Predictions of a model fitted to DFT for real and hypothetical materials (not calculations):

[ML-r²SCAN] BaMnSi₃O₉ (P6̄c2): F_vib(298 K) = 71 meV per atom
[ML-r²SCAN] RbCr3S5 (C2/m): intensity of the strongest IR band = 616 km/mol
[ML-r²SCAN] La₃Mg₂Sn₄ (C2/m): product of resistivity and mean free path = 41 ×10⁻¹⁶ Ω m²
[ML-r²SCAN] ErAu₃Ni₇ (R3̄c): average interband ε₂ between 800 and 2500 nm = 49
[ML-r2SCAN+U] Zn₂MnSiO₆ (R3), at 300 K: median phonon group velocity (heat-carrying modes) = 4.2 km s⁻¹
[ML-HSE] Cs2KVTe4 (I-42m): predicted minimum vertical band gap in the presence of SOC = 1.3 eV
[ML-r²SCAN] PbSc4O7 (Pmn21), at 300 K: percent 4-phonon contribution to τ⁻¹ of heat-carrying phonons = 13
[ML-r2SCAN+rVV10] Fm3̄m NaH(100) grown on Fd3̄m Si(110): interface dipole Δ = -2.0 eV
[ML-r2SCAN shifted to the HSE06 gap] AgI₃O₉ (P6/mmm): ordinary refractive index at 589 nm = 2.2
[ML-r²SCAN] Ra₆Ta₅N (R3̄c): mean atomic volume = 38 Å^3/atom
[ML-r2SCAN+rVV10 with HSE06 band edges] Fm3̄m Fe₃Si(111)/Pm3̄m BaZrO₃(100) contact (remark: this method failed a lab check): barrier height Φ_Bp = 3.4 eV
[ML-r²SCAN] Li₄U₂V₃PO₁₈ (P2₁/c): electron DOS effective mass = 20 m0